Approximate values: calculated results with some random noise added.

When R-3 MgTiO3(01-12) on Cm ScAl3N4(010) [wurtzite (11-20)] is treated with approximate r²SCAN+rVV10, the work of separation is 2.95 J/m².
Here the segregation energy (from the interior of GaN) for indium substituted for aluminum or gallium at the interface between Al$_{0.25}$Ga$_{0.75}$N and the GaN(0001) substrate (impurity sheet density 2.85×10¹⁴ cm⁻²) is given by approximate DFT-r2SCAN as -0.08 eV.
Checked the approximate DFT-r2SCAN segregation energy (from the interior of Si0.5Ge0.5) for antimony occupying Ge or Si lattice sites at the interface of Si$_{0.5}$Ge$_{0.5}$ on (001)-oriented silicon (impurity sheet density 1.69×10¹⁴ cm⁻²) (remark: the alloy is an ordered stand-in) and got -0.05 eV.
The approximate DFT-HSE06 binding energy (positive if they attract) (between neutral defects) for C on N's site next to P on Si's site in beta-Si3N4 (P63/m) is 4.64 eV.
The short answer is that the approximate DFT-HSE06 segregation energy (from the interior of Si0.5Ge0.5) for beryllium occupying Ge or Si lattice sites at the interface of Si$_{0.5}$Ge$_{0.5}$ on (110)-oriented silicon (impurity sheet density 1.19×10¹⁴ cm⁻²) (remark: the alloy is an ordered stand-in) is about 0.01 eV.
Applied to Mg_Ge or Mg_Si at the Ge/Si(110) interface (impurity sheet density 1.59×10¹⁴ cm⁻²), approximate DFT-HSE06 gives the energy relative to the main interface site (in place of Ge, in the second atomic layer of Ge) as about 0.03 eV.
With the approximate DFT-HSE06 functional, the binding energy (positive if they attract) (between neutral defects) for Be on B's site next to O on N's site in BN (F-43m) works out to 7.10 eV.
Approximate DFT-r2SCAN predicts the free energy of segregation to grain boundaries for Ag in W at 800 K to be about -1.5 eV.
